Estimates from a network trained on simulations (not calculations)

We ran ML-r2SCAN meta-GGA on Pt3Pd6FeAl19 (space group P4/mbm, #127) and found that its bare plasma frequency ωpl is 4.0 eV.

We ran ML-r2SCAN+rVV10 on Sc2Te2Se (space group C2/c, #15) and found that its B0 is 47 GPa.

When In migration by the vacancy mechanism in MgAuIn (space group Pnma) (path: the easiest) is calculated with ML-r2SCAN on a learned potential's paths, the diffusion energy barrier is 0.8 eV.

When a-Ba0.7Dy0.3O1.15 on Si is calculated with ML-r2SCAN with hybrid band edges (remark: a learned potential made the glass; this method failed a lab check; 4f levels left out), the conduction-edge offset (Ba0.7Dy0.3O1.15 minus Si) is 1.0 eV.

When tetragonal Cr5B3 (112) on a hexagonal MoSe2 (0001) substrate is calculated with ML-r2SCAN+rVV10 with HSE06 band edges (remark: this method failed a lab check), the n-SBH is 0.6 eV.

When 61.5La2O3-22Y2O3-12.8ZrO2-3.7SiO2 glass (mol%) is calculated with ML-r2SCAN with HSE06's shift (remark: a learned potential made the glass; this method failed a lab check), the estimated Tauc optical gap is 5.1 eV.

When AlGaPt4Sc2 (space group P-3m1, #164) is calculated with ML-r2SCAN meta-GGA, the E_form is -1.2 eV per atom.

We ran ML-r2SCAN+rVV10 on 82.9TeO2-10.5Al2O3-6.6GeO2 glass (mol%) (remark: a learned potential made the glass) and found that its modulus of elasticity is 50 GPa.

We ran an ML model of a learned potential on amorphous As51Sb10Se39 and found that its mass density ρm is 4.6 g/cm^3.

We ran ML-r2SCAN meta-GGA on LaPt5 on c-BN(110) and found that its γ_int is 3.5 J/m².

When Si0.95Hf0.05O0.938N0.708 glass is calculated with ML-r2SCAN meta-GGA (remark: a learned potential made the glass), the DC dielectric constant is 6.3.

We ran ML-r2SCAN meta-GGA on Cs2BeSe2O6 (space group R-3m, #166) and found that its electronic contribution to the dielectric constant is 2.9.

We ran ML-r2SCAN with HSE06 band edges on N-site C (C_N) in CrSr2N3 (space group P-1, #2) (remark: further charges may be stable) and found that its ε(0/+) − Ev is 0.4 eV.

We ran ML-r2SCAN meta-GGA on the (112) surface of MoCr3Rh4 (space group I4/mmm) and found that its surface formation energy is 2.5 J/m².

When La8Ir4Pt (space group I-43d) is calculated with ML-r2SCAN meta-GGA, the E_form is -0.8 eV per atom.

When Cmcm BaPd(111) on Amm2 CaNb6O16(010) is calculated with ML-r2SCAN+rVV10 with HSE06 band edges (remark: this method failed a lab check), the n-SBH is 0.0 eV.